Surrogate-model predictions (not first-principles results).

ML-r²SCAN+rVV10 predicts that As₆I₂MgO₁₈Sr₃ (R3) has a hole mass of 2.83 m_e.

ML-r²SCAN+rVV10 gives amorphous In₈₅S₁₅ (remark: a learned potential made the glass) a Young's modulus of 39.7 GPa.

ML-r²SCAN with HSE06 band edges predicts that Sr on Rb's site in RbHfF5 (Cmce) (remark: further charges may be stable) has a transition level above valence band (+1/0) of 7.83 eV.

ML-HSE06 hybrid DFT gives olivine lithium magnesium phosphate an estimated band gap of 7.65 eV.

ML-r²SCAN+rVV10 gives amorphous 64.2SnO₂-16.7Bi₂O₃-6.8In₂O₃-12.3ZnO (mol%) (remark: a learned potential made the glass) a density of 7.12 g/cm³.

ML-r²SCAN+rVV10 with HSE06 band edges gives InN(112̄0) contacted by Tm(101̄1) (remark: this method failed a lab check; 4f levels left out) an electron barrier of -0.84 eV.

ML-r2SCAN meta-GGA gives CdTe(110) covered by Rh an interface energy of 0.97 J/m².

ML-r2SCAN meta-GGA predicts that O₂₄Pb₇ZnZr₈ (P1) has a shear modulus of 58 GPa.

ML-r²SCAN+rVV10 with HSE06 band edges predicts that the La(111)/scheelite-type CaWO₄(001) interface has an electron barrier of 0.81 eV.

ML-HSE06 hybrid DFT gives Be₄N₆Sr₃Zn₂ (C2/m) an estimated band gap of 2.70 eV.

ML-HSE06 with spin–orbit coupling predicts that an AlGaP (Al fraction 0.8125)/GaP heterostructure, (001) orientation, at the in-plane lattice constant of AlP (remark: this method failed a lab check) has a hole barrier from the first layer into the second of -0.51 eV.

ML-r2SCAN meta-GGA gives Hf2Zr3Sc2Ti3N5 (Pmm2) a shear modulus of 99 GPa.